formula  functional  result
orthorhombic CaCl2(110)/triclinic Te3SeO8(001) heterojunction  ML-r2SCAN+rVV10 with HSE06 band edges  valence band offset of CaCl2 with respect to Te3SeO8 -0.62 eV
tetragonal HgCdTe2(100) [zincblende (110)]/cubic GaN(110) heterojunction  ML-r2SCAN+rVV10 with HSE06 band edges  valence band offset of HgCdTe2 with respect to GaN 1.39 eV
orthorhombic Li2PdO2(011)/zinc-blende AlSb(110) heterojunction  ML-r2SCAN+rVV10 with HSE06 band edges  valence band offset of Li2PdO2 with respect to AlSb -1.77 eV
γ-Sr2GeSe4(100)/perovskite CaSnO3(100) heterojunction  ML-r2SCAN+rVV10 with HSE06 band edges  valence band offset of Sr2GeSe4 with respect to CaSnO3 1.94 eV
rhombohedral CaPtF6(01-12)/cubic SrS(100) heterojunction  ML-r2SCAN+rVV10 with HSE06 band edges  valence band offset of CaPtF6 with respect to SrS -3.07 eV
cubic PbTe(100)/palmierite-type Sr3V2O8(0001) heterojunction  ML-r2SCAN+rVV10 with HSE06 band edges  valence band offset of PbTe with respect to Sr3V2O8 2.51 eV
tetragonal RbAgO(110)/β-Ba2TiO4(010) heterojunction  ML-r2SCAN+rVV10 with HSE06 band edges  valence band offset of RbAgO with respect to Ba2TiO4 0.87 eV
rhombohedral Ga2O3(01-12)/rhombohedral SrNiF6(10-10) heterojunction  ML-r2SCAN+rVV10 with HSE06 band edges  valence band offset of Ga2O3 with respect to SrNiF6 2.07 eV